HfTaWB$_2$ in Amm2 / ML-r2SCAN / estimated energy gap 0.00 eV
CaGa$_2$Si$_2$(20$\bar{2}$1) surface in P$\bar{3}$m1 / ML-RPBE / RPBE-calculated nitrogen adsorption energy ΔE_N* -0.12 eV